Please note that all values here are machine-learned estimates of the indicated method's results, not actual calculations or measurements. Some random noise has been added.

The value we adopt for the ML-predicted HSE06 total vacancy-dopant binding energy of the STe2V cluster in silicon (remark: all defects neutral) is 8.4 eV.
For a complex of the Pd-on-Al substitution and Bi occupying one O site at nearest-neighbour separation in LaAlO3, the ML-predicted HSE06 binding energy (energy released when two neutral defects form a neutral pair) is 1.49 eV.
For the nearest-neighbour pair of a vacancy on the B sublattice and Pt occupying one B site in zinc-blende BAs, the neutral-state binding energy at the ML-predicted HSE06 level of theory is about 3.3 eV.
According to ML-predicted HSE06, the neutral-state binding energy for N substituting for O immediately neighbouring a single Se atom replacing O in bixbyite Y2O3 equals about 0.2 eV.
The ML-predicted r2SCAN data give the relaxed interfacial work of separation for an interface holding B at an areal density of 13.4 nm^-2 between Ir(001) and rock salt-type VN(110) (remark: not checked against measurements) as 3.10 J/m².
Next is the W_i defect and Cu on the Ga sublattice on neighbouring sites in GaN (P63mc), where ML-predicted HSE06 puts the pair binding strength (energy by which the neutral pair lies below its separate neutral constituents) at 5.54 eV.
The pairing energy (isolated neutral defects minus neutral pair, positive if bound) for an interstitial Sc atom adjacent to substitutional Te on the P site in zinc-blende GaP, according to ML-predicted HSE06, is about 0.1 eV.
We report the ML-predicted HSE06 total vacancy-dopant binding energy for a dopant-vacancy complex of composition B2SiV in germanium (remark: all defects neutral) as 0.1 eV.
For an interstitial W atom at the Si(001) face beneath a layer of Ta2C (relaxed from COD 8101059) (remark: an idealized interface), we find the ML-predicted r2SCAN segregation energy (minimum dopant energy over interface sites minus its energy within the semiconductor) to be -3.0 eV.
ML-predicted HSE06 | one Mn atom in an interstitial position directly beside an extra Zr atom between lattice sites in SiGe, ordered as zinc blende (the real alloy is random) | pair binding energy (neutral charge states, negative if unbound) | 1.4 eV
The ML-predicted HSE06 neutral binding energy (referenced to the two isolated neutral defects, positive if pairing is favoured) for the Li-on-Si substitution as a nearest neighbour of Cu at an interstitial site in silicon is 3.8 eV.
